Machine-learning estimates, not calculations

At the ML-estimated r²SCAN+rVV10 level, the hexagonal LaCu2(10-10)/tetragonal Bi2O2Se(103) interface (remark: this method failed a lab check: work of separation) shows a work of separation per unit area of 2.12 J/m^2. At the ML-estimated r²SCAN+rVV10 level, Zr(0001) on LaOCl(001) (matlockite structure) (remark: this method failed a lab check: a work of adhesion's change between two substrates) shows an interface separation energy of 0.9 J/m^2.